Compound  Theory  Remark  Work of separation [J/m²]
KBr(110) with a Sr(111) overlayer  ML-r2SCAN+rVV10  this method failed a lab check  0.31
RuB2(110) with a Pd(001) overlayer  ML-r2SCAN+rVV10  this method failed a lab check  4.21
ZnF2(100) with an AgMg(110) overlayer  ML-r2SCAN+rVV10  this method failed a lab check  1.30
diamond-structured C(111) with a CuZn(110) overlayer  ML-r2SCAN+rVV10  this method failed a lab check  1.00
Ti-terminated Ti2SC(0001) with a Zn(0001) overlayer  ML-r2SCAN+rVV10  this method failed a lab check  3.41
SrMoO4(001) with an In(101) overlayer  ML-r2SCAN+rVV10  this method failed a lab check  0.37
Nb2C(01−11) with an Os(0001) overlayer  ML-r2SCAN+rVV10  this method failed a lab check  4.80
B2O3(01−11) with a CuZn(110) overlayer  ML-r2SCAN+rVV10  this method failed a lab check  0.27
NiGe(011) with an Al3Sc(111) overlayer  ML-r2SCAN+rVV10  this method failed a lab check  2.26
NiAl(110) on B2O3(01−11) (trigonal boria structure)  ML-r2SCAN+rVV10  this method failed a lab check  0.27
C49-structured TiSi2(111) with a K(110) overlayer  ML-r2SCAN+rVV10  this method failed a lab check  1.01
MoO2(010) with a Pt3Sn(111) overlayer  ML-r2SCAN+rVV10  this method failed a lab check  0.85
LaB6(111) with a CuAu(101) overlayer  ML-r2SCAN+rVV10  this method failed a lab check  1.77
In(101) on SnO(001) (litharge structure)  ML-r2SCAN+rVV10  this method failed a lab check  0.42
MoB2(01−12) with a Ce(111) overlayer  ML-r2SCAN+rVV10  this method failed a lab check  3.75
Ag(111) on NaF(110) (rock salt structure)  ML-r2SCAN+rVV10  this method failed a lab check  0.48
Li3PO4(110) with a Nb(110) overlayer  ML-r2SCAN+rVV10  this method failed a lab check  0.67
Ti2N(110) with a CoAl(110) overlayer  ML-r2SCAN+rVV10  this method failed a lab check  3.21
CeO2(110) with a La(111) overlayer  ML-r2SCAN+rVV10  this method failed a lab check  2.75
ReO3(110) with a Sb(0001) overlayer  ML-r2SCAN+rVV10  this method failed a lab check  0.37
Sb(0001) on B-ended Mo2B(001) (CuAl2 structure)  ML-r2SCAN+rVV10  this method failed a lab check  1.21
Sr(001) on PbF2(111) (fluorite structure)  ML-r2SCAN+rVV10  this method failed a lab check  1.53
C-terminated W2C(110) with an Ag(001) overlayer  ML-r2SCAN+rVV10  this method failed a lab check  1.99
Al-terminated Nb2AlC(0001) with a Ga(010) overlayer  ML-r2SCAN+rVV10  this method failed a lab check  2.36